Properties predicted by machine learning for possibly hypothetical materials:

Within ML-DFT-r2SCAN, Fe5MgW6 (space group Immm) is found to have an ωp,max of 3.48 eV.

SrY8 (space group Fmm2) was studied in ML-DFT-r2SCAN, where its ωp,max equals 2.11 eV.